Surrogate-model predictions

We ran ML-predicted r²SCAN+rVV10 on HoTe(100) [Fm-3m] covered by Ti6O(0001) [P-31c] and found that its work of separation is 2.21 J/m².
When YPtSb(110) [F-43m] covered by ZnSe(110) [F-43m] is calculated with ML-predicted r²SCAN+rVV10, the work of separation is 0.87 J/m².
When YNi2(100) [Fd-3m] covered by TiC(100) [Fm-3m] is calculated with ML-predicted r²SCAN+rVV10, the work of separation is 3.12 J/m².
We ran ML-predicted r²SCAN+rVV10 on ZrPtGe(100) [Pnma] covered by Th(100) [Fm-3m] and found that its work of separation is 3.41 J/m².
When CsAu(110) [Pm-3m] covered by Ta5Ge3(110) [I4/mcm] is calculated with ML-predicted r²SCAN+rVV10 (remark: this method failed a lab check: work of separation), the work of separation is 1.43 J/m².
We ran ML-predicted r²SCAN+rVV10 on Li-terminated LiAlO2(101) with a Rh(111) overlayer (remark: this method failed a lab check: a work of adhesion's change between two substrates) and found that its work of separation is 0.8 J/m².
We ran ML-predicted r²SCAN+rVV10 on SrMg2N2(0001) [P-3m1] covered by LaCuO3(11-20) [R-3c] (remark: this method failed a lab check: work of separation) and found that its work of separation is 1.83 J/m².
We ran ML-predicted r²SCAN+rVV10 on Ni2In3(0001) [P-3m1] covered by TmTl(111) [Pm-3m] and found that its work of separation is 2.21 J/m².
We ran ML-predicted r²SCAN+rVV10 on P4/nmm LaSF(001) on Pm-3m BaSnO3(110) and found that its work of separation is 1.07 J/m².
When VTc(100) [Pm-3m] covered by Y2BiO2(001) [I4/mmm] is calculated with ML-predicted r²SCAN+rVV10, the work of separation is 2.84 J/m².
When BaSO4(100) with a Fe(110) overlayer is calculated with ML-predicted r²SCAN+rVV10 (remark: this method failed a lab check: a work of adhesion's change between two substrates), the work of separation is 0.71 J/m².
We ran ML-predicted r²SCAN+rVV10 on Fm-3m Au(111) on Pm-3m VTc(110) and found that its work of separation is 3.51 J/m².
We ran ML-predicted r²SCAN+rVV10 on PbF2(111) [Fm-3m] covered by Rb2S(111) [Fm-3m] and found that its work of separation is 0.32 J/m².
When zinc blende-type SiC(110) with a Pt(111) overlayer is calculated with ML-predicted r²SCAN+rVV10 (remark: this method failed its lab check), the work of separation is 4.16 J/m².
We ran ML-predicted r²SCAN+rVV10 on Cu3Ge(001) [Pmmn] covered by Rh(100) [Fm-3m] and found that its work of separation is 4.11 J/m².
When P42/mnm RuO2(110) on Fm-3m Ni(110) is calculated with ML-predicted r²SCAN+rVV10, the work of separation is 2.33 J/m².